ML-HSE06 gives Sr(N<sub>3</sub>)<sub>2</sub> (P2<sub>1</sub>/m, monoclinic) an ε<sub>inf</sub> of 2.82.
ML-r2SCAN and r2SCAN+rVV10 gives Al<sub>4</sub>SnSb<sub>2</sub>Se (I-42m, tetragonal) an ε<sub>inf</sub> of 10.3.
ML-HSE06 predicts that LiAlTeO (I2<sub>1</sub>2<sub>1</sub>2<sub>1</sub>, orthorhombic) has an ε<sub>inf</sub> of 4.54.
ML-r2SCAN+U and HSE06 predicts that CuMoTeO<sub>6</sub> (P-42<sub>1</sub>m, tetragonal) has an ε<sub>inf</sub> of 4.83.
ML-r²SCAN predicts that Be<sub>4</sub>SiO<sub>6</sub> (Cmmm, orthorhombic) has an ε<sub>inf</sub> of 2.94.
ML-r²SCAN predicts that Ag<sub>3</sub>GaSiO<sub>5</sub> (Cc, monoclinic) has an ε<sub>inf</sub> of 4.49.
ML-PBEsol+U gives WPd<sub>3</sub>O<sub>6</sub> (Cmmm, orthorhombic) an ε<sub>inf</sub> of 12.8.
ML-r²SCAN predicts that Y<sub>2</sub>NbO<sub>5</sub> (P-1, triclinic) has a r2SCAN electronic dielectric constant of 5.18.
ML-HSE06 gives BaGeAs<sub>2</sub>O<sub>6</sub> (Pa-3, cubic) an ε<sub>inf</sub> of 3.49.
ML-r²SCAN predicts that LuZnAsSe (Pnma) has a r2SCAN electronic dielectric constant of 9.6.
ML-HSE06, on the structure from r2SCAN gives SrLaMnTaO<sub>6</sub> (Pc, monoclinic) an ε<sub>inf</sub> of 4.25.
ML-r²SCAN gives Al<sub>2</sub>SiTe (P-3m1, trigonal) an ε<sub>inf</sub> of 8.9.
ML-HSE06 gives SrSnS3 (Pnma) an ε<sub>inf</sub> of 6.70.
ML-PBE0 gives AcZrNO<sub>6</sub> (Pna2<sub>1</sub>, orthorhombic) an ε<sub>inf</sub> of 3.38.
ML-r²SCAN predicts that K<sub>2</sub>TeO<sub>4</sub> (I4<sub>1</sub>/a, tetragonal) has a r2SCAN electronic dielectric constant of 2.61.
ML-HSE06 predicts that ZnHgSe2 (P-4m2) has an ε<sub>inf</sub> of 7.86.